- F-43m ZnS(110) on Fm-3m MgSe(100): ML-r2SCAN+rVV10 with HSE06 band edges VBO (film relative to the substrate) -0.5 eV
- I4/mmm K2HgO2(001) on P63/mmc Sc2O2S(0001): ML-r2SCAN+rVV10 with HSE06 band edges VBO (film relative to the substrate) 1.1 eV
- R3m RbIO3(11-20) on Fm-3m HgF2(111): ML-r2SCAN+rVV10 with HSE06 band edges VBO (film relative to the substrate) 1.4 eV
- NaErS2(10-11) [R-3m]/Cu3NbSe4(110) [P-43m] junction, fit 2: ML-r2SCAN+rVV10 with HSE06 band edges (remark: 4f levels left out) VBO (film relative to the substrate) -0.9 eV
- KF(100) [Fm-3m]/YCuS2(101) [Pnma] junction, fit 2: ML-r2SCAN+rVV10 with HSE06 band edges VBO (film relative to the substrate) -4.0 eV
- ZnGeN2(100) [Pna2_1]/AgInO2(11-20) [R-3m] junction: ML-r2SCAN+rVV10 with HSE06 band edges VBO (film relative to the substrate) 0.0 eV
- La2Hf2O7(110) [Fd-3m]/Gd2Sn2O7(110) [Fd-3m] junction: ML-r2SCAN+rVV10 with HSE06 band edges (remark: 4f levels left out) VBO (film relative to the substrate) 0.1 eV
- InP(110) [F-43m]/ZnIn2Te4(100) [I-4] junction: ML-r2SCAN+rVV10 with HSE06 band edges VBO (film relative to the substrate) -0.2 eV
- F-43m AlAs(110) on C2221 BaNb2O6(010): ML-r2SCAN+rVV10 with HSE06 band edges VBO (film relative to the substrate) 3.5 eV
- TiO2(100) [P4_2/mnm]/Ba2CaWO6(110) [I4/m] junction: ML-r2SCAN+rVV10 with HSE06 band edges VBO (film relative to the substrate) 0.4 eV
- BaMg2Bi2(10-11) [P-3m1]/NaF(100) [Fm-3m] junction: ML-r2SCAN+rVV10 with HSE06 band edges VBO (film relative to the substrate) 6.6 eV
- ZnSe(100) [F-43m]/CaSb2O6(10-12) [P-31m] junction: ML-r2SCAN+rVV10 with HSE06 band edges VBO (film relative to the substrate) 3.2 eV